Approximate values: calculated results with some random noise added.

Density functional theory with approximate HSE puts the valence band offset (AlAs less GaAs) for the junction between the AlAs layer and the underlying (001)-oriented GaAs at about -0.58 eV.
Property: shift of the electron barrier; system: P for Si in plane 4 (site 4, with 4 Si as neighbours) at a contact of amorphous Ti0.50Si0.50 on Si, sample 14; approximate HSE06 + spin-orbit coupling value: about -0.41 eV.
This section concerns silicon(110) covered by Ru₂Si, with interfacial O (remark: this method failed its lab check), whose hole barrier in approximate r²SCAN with HSE06 band edges is about 0.1 eV.
For vacancy-mediated platinum diffusion on the aluminum sublattice in fcc aluminum (Fm-3m, cubic), the solute-vacancy binding energy (positive if they attract) at the approximate r²SCAN level of theory is 0.1 eV.
